Neural-network predictions for materials that may not exist

crystal & space group & system & method & remark & E_vac − E_VBM [eV] \\
\hline
(0 0 1) Sn₂Sr₃O₅F₄ surface & I4/mmm & from the bulk band edges & ML-HSE06 & - & 6.4 \\
(011̄5) SrBa₂C₆O₆N₆ surface & R3̄ & from the bulk band edges & ML-r2SCAN & - & 6.5 \\
(0 1 0) SnRhS surface & Pca2₁ & from the bulk band edges & ML-HSE06 & - & 5.5 \\
BGaP2 & P-4m2 & (001) surface, from the bulk band edges & ML-HSE06 & - & 5.1 \\
(1 0 0) InMgLiF₆ surface & P4₂nm & from the bulk band edges & ML-HSE06 & - & 11.6 \\
(3 3 1) InBi₃O₆ surface & Fm3̄m & from the bulk band edges & ML-r2SCAN & - & 5.3 \\
(0 0 1) V₃BiBa₂O₁₁ surface & I4₁/a & from the bulk band edges & ML-HSE06 & - & 7.3 \\
(0 1 0) LuInN₂ surface & Pna2₁ & from the bulk band edges & ML-HSE06 & - & 5.1 \\
(101̄2) SrBa₂S₃ surface & P3̄m1 & from the bulk band edges & ML-HSE06 & - & 5.0 \\
(1 0 0) Rb₅PO₄Se surface & P4/nmm & from the bulk band edges & ML-HSE06 & - & 2.9 \\
(0 2 1) Ga₂SiO₄F₂ surface & Pnma & from the bulk band edges & ML-r2SCAN & - & 9.7 \\
(3 0 2) RhSmS₃ surface & Pnma & from the bulk band edges & ML-r2SCAN & 4f levels left out & 5.5 \\
(0 1 0) AlSiS₃ surface & P2₁/c & from the bulk band edges & ML-HSE06 & - & 7.0 \\
LuNb3Pd3I18 & R-3 & (10-14) surface, from the bulk band edges & ML-HSE06 & - & 6.2 \\
(1 0 0) TiRu₂Ge surface & Fm3̄m & from the bulk band edges & ML-r2SCAN & - & 3.0 \\
(0 1 0) Mg₈Si₈SbAs₁₂P₃ surface & Pca2₁ & from the bulk band edges & ML-r2SCAN & - & 4.8 \\
(0 1 0) MoPt₂O₆ surface & P1̄ & from the bulk band edges & ML-r2SCAN+U & - & 6.6 \\
Pr6Si4S17 & P-1 & (010) surface, from the bulk band edges & ML-HSE06 & 4f levels left out & 6.4 \\
BaCa7Zn4Te12 & Amm2 & (102) surface, from the bulk band edges & ML-r2SCAN+rVV10 & - & 4.9 \\
(1 0 0) Ag₅YSr₂S₆ surface & C2/m & from the bulk band edges & ML-r2SCAN & - & 5.0 \\
(101̄7) Rh₄Sr₃Ba₃O₁₂ surface & R3̄ & from the bulk band edges & ML-r2SCAN & - & 3.5 \\
(1 1 0) lead sulfide surface & Cmc2₁ & from the bulk band edges & ML-HSE06 & - & 5.1 \\
(1 0 1̄) sodium orthothioborate surface & C2/c & from the bulk band edges & ML-r2SCAN & - & 4.7 \\
(1 0 0) HgRa₂O₂Br₂ surface & C2/m & from the bulk band edges & ML-r2SCAN & - & 5.7 \\
(0 0 1) C₃₀H₃₈O₆ surface & P1̄ & from the bulk band edges & ML-HSE06 & - & 5.3 \\
(1 1 0) FeCrMn₂Sr₆O₁₃ surface & P4̄ & from the bulk band edges & ML-HSE06 & - & 4.1 \\
Ba4Ga4SnSe12 & P-421c & (110) surface, from the bulk band edges & ML-r2SCAN+rVV10 & - & 5.5 \\
LiNpO2(CO3) & Pmn21 & (010) surface, from the bulk band edges & ML-r2SCAN & - & 5.6 \\
(0 1 1) In₆Sr₄O₁₃ surface & P2/c & from the bulk band edges & ML-r2SCAN & - & 5.1 \\
(1 0 1) aluminum azide surface & I4̄ & from the bulk band edges & ML-r2SCAN & - & 7.5 \\
(1 0 2) BeCdO₂ surface & P4/nmm & from the bulk band edges & ML-r2SCAN & - & 5.8 \\
(1 0 0) CdZnMg₂Se₄ surface & P4̄m2 & from the bulk band edges & ML-r2SCAN+rVV10 & - & 6.2 \\